Properties predicted by machine learning for real and hypothetical materials:

| formula | space group | system | theory | remark | result |
|---|---|---|---|---|---|
| orthorhombic AlAgS | Imm2 | - | ML-r²SCAN+rVV10 | - | average sound velocity 2.5 km s⁻¹ |
| CuAu(101) on BeAl2O4(100) (olivine structure) | - | - | ML-r²SCAN+rVV10 | this method failed a lab check | effective work of adhesion min(W_sep, 2γ_metal) 1.3 J/m^2 |
| orthorhombic SrCe2O4 | Pnma | - | ML-r²SCAN+U and HSE06 | - | reflectivity below the band gap 0.11 |
| Na4La4Be9Al3Si20 | P3m1 | - | ML-r²SCAN | - | total density of states (TDOS) at E_F 0.15 per eV per atom |
| orthorhombic ZrCrCo | Amm2 | - | ML-r²SCAN | - | energetic preference for ferromagnetism over the lowest-lying alternative ordering -61 meV per magnetic atom |
| orthorhombic K3Rb6Na6Re2TcO18 | P2_12_12_1 | - | ML-r²SCAN shifted to the HSE06 gap | - | direct absorption edge (α = 1 μm⁻¹) 3.3 eV |
| orthorhombic LaFeCuAsP2 | Imm2 | - | ML-r²SCAN | - | total density of states (TDOS) at E_F 0.34 per eV per atom |
| Li2Te(110) (Fm-3m)/ScAlN2(010) (Pmc2_1) [wurtzite (10-10)] stack | - | - | ML-r²SCAN+rVV10 with HSE06 band edges | - | CBO (film relative to the substrate) -0.8 eV |
| CdSe(10-10) (P6_3mc) deposited on PtF4(110) (Fdd2) | - | - | ML-r²SCAN+rVV10 | - | interface dipole (ID) -3.0 eV |
| Sc2Ta4SiB3Au | Amm2 | - | ML-r²SCAN | - | absorption cross section per unit volume of a small sphere in water from 700 to 1350 nm 5.1 μm²/μm³ |
| orthorhombic ScGa4BPd | P222_1 | - | ML-r²SCAN | - | interband ε_2 at 5 eV 9 |
| Sc3Zn2Sb3O14 | R-3m | - | ML-r²SCAN | - | predicted bandgap volume deformation potential α_V -6.5 eV |
| triclinic SrCa2Mo3O12 | P1 | interstitial oxygen | ML-r²SCAN with HSE06 band edges | further charges may be stable | donor level (+/0) below E_c 3.6 eV |
| hexagonal KVW2N4 | P6_3/mmc | - | ML-r²SCAN+rVV10 | - | volume per atom 11 Å^3/atom |
| orthorhombic Mg2CrSe2(BSe3) | Pbam | - | ML-r²SCAN+U | - | elastic stiffness C11 93 GPa |
| triclinic ZrNb2AgBr6Cl6 | P1 | - | ML-HSE | - | birefringence Δn 0.20 |